{"formula": "amorphous Al0.5Ta0.5O1.71N0.19/GaN gate stack", "xc": "ML-r²SCAN with hybrid band edges", "remark": "a learned potential made the glass; this method failed a lab check", "barrier height for electrons going from the semiconductor to the insulator [eV]": 1.58}
{"formula": "amorphous B0.8La0.2O1.5 on AlGaAs2", "xc": "ML-r²SCAN with hybrid band edges", "remark": "a learned potential made the glass; this method failed a lab check", "barrier height for electrons going from the semiconductor to the insulator [eV]": 2.59}
{"formula": "amorphous Ti0.6Er0.4O1.8 on 4H-SiC", "xc": "ML-r²SCAN with hybrid band edges", "remark": "a learned potential made the glass; this method failed a lab check; 4f levels left out", "barrier height for electrons going from the semiconductor to the insulator [eV]": -0.27}
{"formula": "amorphous HfGeO4/InAs gate stack", "xc": "ML-r²SCAN with hybrid band edges", "remark": "a learned potential made the glass; this method failed a lab check", "barrier height for electrons going from the semiconductor to the insulator [eV]": 2.93}
{"formula": "amorphous Y0.7Hf0.3O1.65 on monolayer WSe2", "xc": "ML-r²SCAN with hybrid band edges", "remark": "a learned potential made the glass; this method failed a lab check", "barrier height for electrons going from the semiconductor to the insulator [eV]": 2.56}
{"formula": "amorphous Be0.7Ta0.3O1.45/AlGaAs2 gate stack", "xc": "ML-r²SCAN with hybrid band edges", "remark": "a learned potential made the glass; this method failed a lab check", "barrier height for electrons going from the semiconductor to the insulator [eV]": 1.09}
{"formula": "amorphous Al0.6Dy0.4O1.5/4H-SiC gate stack", "xc": "ML-r²SCAN with hybrid band edges", "remark": "a learned potential made the glass; this method failed a lab check; 4f levels left out", "barrier height for electrons going from the semiconductor to the insulator [eV]": 0.75}
{"formula": "amorphous Zr0.7P0.3O1.31N0.56 on 4H-SiC", "xc": "ML-r²SCAN with hybrid band edges", "remark": "a learned potential made the glass; this method failed a lab check", "barrier height for electrons going from the semiconductor to the insulator [eV]": 0.44}